MgZnAs4N (space group Pmn2_1, No. 31) / ML-r²SCAN (remark: without LO-TO splitting) / maximum zone-center phonon frequency (no LO-TO splitting) 720 cm⁻¹
RaMgSbF (space group P4/nmm, No. 129) / ML-r²SCAN+rVV10 (remark: without LO-TO splitting) / maximum zone-center phonon frequency (no LO-TO splitting) 286 cm⁻¹
Li2InGaS4 (space group I-4, No. 82) / ML-r²SCAN+rVV10 (remark: without LO-TO splitting) / maximum zone-center phonon frequency (no LO-TO splitting) 396 cm⁻¹
Mn2TcO6 (space group P-31m, No. 162) / ML-r²SCAN+U (remark: without LO-TO splitting) / maximum zone-center phonon frequency (no LO-TO splitting) 707 cm⁻¹
Sr2Ca2Sb2Se (space group I4/mmm) / ML-r²SCAN+rVV10 (remark: without LO-TO splitting) / maximum zone-center phonon frequency (no LO-TO splitting) 333 cm⁻¹
NiMn3S6 (space group R-3, No. 148) / ML-r²SCAN (remark: without LO-TO splitting) / maximum zone-center phonon frequency (no LO-TO splitting) 340 cm⁻¹
KTl7U2O10 (space group P1) / ML-r²SCAN+U (remark: without LO-TO splitting) / maximum zone-center phonon frequency (no LO-TO splitting) 668 cm⁻¹
SrCu11O10F (space group P1, No. 1) / ML-r²SCAN (remark: without LO-TO splitting) / maximum zone-center phonon frequency (no LO-TO splitting) 654 cm⁻¹
SrU2As2O10 (space group I2_13, No. 199) / ML-r²SCAN (remark: without LO-TO splitting) / maximum zone-center phonon frequency (no LO-TO splitting) 867 cm⁻¹
Be3ZnH8O8 (space group I2_12_12_1, No. 24) / ML-r²SCAN+D4 (remark: without LO-TO splitting) / maximum zone-center phonon frequency (no LO-TO splitting) 3481 cm⁻¹
La6Sc4Cu5O20 (space group Cmm2) / ML-r²SCAN+rVV10 (remark: without LO-TO splitting) / maximum zone-center phonon frequency (no LO-TO splitting) 691 cm⁻¹
perovskite YCrO3 / ML-r²SCAN+U (remark: without LO-TO splitting) / maximum zone-center phonon frequency (no LO-TO splitting) 700 cm⁻¹
NaMgAu5 (space group I-4m2, No. 119) / ML-r²SCAN (remark: without LO-TO splitting) / maximum zone-center phonon frequency (no LO-TO splitting) 226 cm⁻¹
RbTe2CoF8 (space group Cmmm, No. 65) / ML-r²SCAN+U (remark: without LO-TO splitting) / maximum zone-center phonon frequency (no LO-TO splitting) 546 cm⁻¹
BaNd2CuO5 (space group P4/mbm, No. 127) / ML-r²SCAN+U (remark: without LO-TO splitting) / maximum zone-center phonon frequency (no LO-TO splitting) 645 cm⁻¹
LiPr2IrS3O3 (space group P1, No. 1) / ML-PBEsol+U (remark: without LO-TO splitting) / maximum zone-center phonon frequency (no LO-TO splitting) 637 cm⁻¹